Machine-learning estimates, not calculations

According to estimated r2SCAN+rVV10, an I4̄2d AgAlSe₂ (101)/F4̄3m InP (110) stack has a work of separation of 0.6 J/m². According to estimated r2SCAN+rVV10, an I4/mmm Ba₂ZrS₄ (001)/Pnma Ca₂Ge (001) stack has a work of separation of 0.88 J/m². According to estimated r2SCAN+rVV10, a C2/m BaBiO₃ (001)/P6₃mc AlN (0001)A stack has a work of separation of 2.45 J/m². According to estimated r2SCAN+rVV10, a Pnma SrCaGe (001)/Pnma PbBr₂ (001) stack has a work of separation of 1.28 J/m². At the estimated r2SCAN+rVV10 level, a Fm3̄m Al (100)/Pnma YCuS₂ (100) stack (remark: this method failed a lab check: work of separation) shows a work of separation of 0.71 J/m². According to estimated r2SCAN+rVV10, a P3̄1c Ti₃O (101̄0)/P6/mmm CoSn (0001) stack has a work of separation of 3.89 J/m². According to estimated r2SCAN+rVV10, an I4/mmm Na₂HgO₂ (001)/I4̄2d CuGaTe₂ (110) stack has a work of separation of 0.23 J/m². According to estimated r2SCAN+rVV10, a P4₂/mnm TaO₂ (110)/I4/mmm NbPd₃ (101) stack has a work of separation of 2.98 J/m². According to estimated r2SCAN+rVV10, a F4̄3m TiNiSn (110)/I4̄2d ZnCN₂ (110) stack has a work of separation of 1.31 J/m². According to estimated r2SCAN+rVV10, a Pm3̄m PdCu₃ (100)/F4̄3m ZnTe (110) stack (remark: this method failed a lab check: work of separation) has a work of separation of 1.38 J/m². According to estimated r2SCAN+rVV10, a Fm3̄m Pd (110)/Fm3̄m PbS (100) stack (remark: this method failed a lab check: work of separation) has a work of separation of 1.99 J/m². At the estimated r2SCAN+rVV10 level, Pm-3m TbMg(111) on P63/mmc Re(10-10) shows a work of separation of 3.57 J/m². At the estimated r2SCAN+rVV10 level, a Pm3̄m TbZn (100)/I4/mmm In (001) stack shows a work of separation of 2.25 J/m². According to estimated r2SCAN+rVV10, a P6̄2m TaN (112̄0)/Fd3̄m LiZn (110) stack has a work of separation of 2.32 J/m². According to estimated r2SCAN+rVV10, Pnma IrGe(101) on Fm-3m GeTe(110) (remark: this method failed a lab check: work of separation) has a work of separation of 1.66 J/m². According to estimated r2SCAN+rVV10, Pnma IrSi(010) on R-3m RbErO2(10-14) (remark: this method failed a lab check: work of separation) has a work of separation of 1.19 J/m². At the estimated r2SCAN+rVV10 level, Fm-3m Ni(100) on R-3m KSmS2(10-14) (remark: this method failed a lab check: work of separation) shows a work of separation of 1.59 J/m². At the estimated r2SCAN+rVV10 level, a Fm3̄m K₂Pt (110)/I4̄2d ZnSnSb₂ (110) stack shows a work of separation of 1.04 J/m². At the estimated r2SCAN+rVV10 level, a P6̄m2 TaN (101̄1)/F4̄3m AlP (110) stack (remark: this method failed a lab check: work of separation) shows a work of separation of 2.49 J/m². At the estimated r2SCAN+rVV10 level, a Cmcm CaAg (010)/Cmc2₁ Al₄CO₄ (010) stack (remark: this method failed a lab check: work of separation) shows a work of separation of 0.93 J/m². According to estimated r2SCAN+rVV10, a P6/mmm ZrB₂ (0001)/P6̄m2 GaSe (0001) stack (remark: this method failed a lab check: work of separation) has a work of separation of 1.67 J/m². At the estimated r2SCAN+rVV10 level, Fm-3m Pt(100) on Fd-3m La2Sn2O7(100) (remark: this method failed a lab check: work of separation) shows a work of separation of 1.37 J/m². At the estimated r2SCAN+rVV10 level, a Fm3̄m Rb₂PbCl₆ (110)/Pnma GeS (001) stack shows a work of separation of 0.3 J/m². At the estimated r2SCAN+rVV10 level, a P6̄2m TaN (101̄0)/Fd3̄m YNi₂ (100) stack shows a work of separation of 4.4 J/m².